Estimated by a model fitted to DFT

formula; method; remark; interfacial work of separation [J m⁻²]
P-6m2 ZrTe(10-10) on R-3m CuRhO2(01-12); ML-estimated r2SCAN+rVV10; this method failed a lab check: work of separation; 0.82
Fm-3m Co2FeAl(111) on P63/mmc Sm(0001); ML-estimated r2SCAN+rVV10; -; 3.65
bcc W(110) on hexagonal YB2(10-11); ML-estimated r2SCAN+rVV10; -; 3.58
Fm-3m Co2MnSn(111) on I4/mmm SrO2(001); ML-estimated r2SCAN+rVV10; this method failed a lab check: work of separation; 3.2